Read every value below as a machine-learned estimate of what the stated method would give, not as a calculation or measurement. Some random noise has been added.

In ML-predicted r²SCAN, the relaxed work of separation associated with molybdenum(110) on lanthanum scandate (010) with a sheet density of 3.1e14 O atoms per cm² between them (remark: not checked against measurements) is 1.39 J/m².
Q: What is the ML-predicted HSE06 binding energy (positive if they attract) (between neutral defects) for a hafnium–tantalum defect pair (Hf_Si–Ta_Ge) in zincblende GeSi (No. 216, alloy with ordered site occupancy)? A: 2.2 eV.
The ML-predicted HSE06 functional places the association energy (> 0 is attractive) for neutral pair from neutral constituents for a vacancy of B next to Al on B's site in h-BN (P63/mmc) at 2.79 eV.
In the ML-predicted r²SCAN description of TiIr3 on silicon(100) with a substitutional Be atom at the interface (remark: an idealized interface), the interface segregation energy is -1.99 eV.
For bismuth(0001) on polar orthorhombic hafnia-type hafnium oxide (110) with 2.7 Ti atoms per square nanometre between them (remark: not checked against measurements), the ML-predicted r²SCAN relaxed work of separation (impurity left on the energetically preferred surface) is about 1.29 J/m².
For the gold(111)/ditungsten carbide (111) boundary decorated with Cl at 1/4 monolayer coverage (remark: this method has passed no lab check, and failed one on pairs that react), we find the ML-predicted r2SCAN+rVV10 separation energy per unit area (after relaxation, impurity kept on the side that minimizes the energy) to be about 1.4 J/m².
